Rough figures, taken from calculations and perturbed at random

- monoclinic HfO2 (P21/c), vacancy on the Hf site next to a H atom at an interstitial site: approximate HSE06 (remark: v_Hf(-4) may not be converged) binding energy (positive if they attract) (v_Hf(-4) + H_i(+1) → v_Hf–H_i(-3)) 3.03 eV
- c-Si, complex of substitutional gold and vanadium in an interstitial position: approximate DFT-HSE06 E_bind (> 0 is attractive) for (Au_Si–vanadiumᵢ)[0] from Au_Si[−1] + vanadiumᵢ[+1] 1.85 eV
- α-Al2O3, La_Al-Mg_Al complex: approximate HSE06 (remark: the host may rearrange around La_Al–Mg_Al(+1)) (+2/+1) level measured from the valence band maximum 0.52 eV
- beta-Ga2O3 (C2/m), Fe_Ga-Hf_Ga pair: approximate HSE06 energy released by the reaction Fe_Ga(-1) + Hf_Ga(+1) → Fe_Ga–Hf_Ga(0) 0.45 eV
- monoclinic ZrO2, C replacing an O atom next to Cl in place of one O atom: approximate HSE06 (remark: the host may rearrange around C_O–Cl_O(+7); C_O–Cl_O(+7) may not be converged; a level of C_O–Cl_O may be missing) (+7/+4) level measured from the valence band maximum 2.22 eV
- quartz (SiO2) (P3221), one C atom in place of a host Si atom paired with C occupying one Si site at nearest-neighbour distance: approximate HSE06 binding energy of the complex formed via C_Si(0) + C_Si(+1) → C_Si–C_Si(+1) 1.01 eV
- ZnO (P63mc), migration of interstitial Sn, wurtzite, charge +2: approximate r2SCAN migration barrier (within the (0 0 1) plane) 0.1 eV
- bixbyite Y2O3, Al_Y-H_i pair: approximate HSE06 transition level below conduction band (+1/-1) 2.03 eV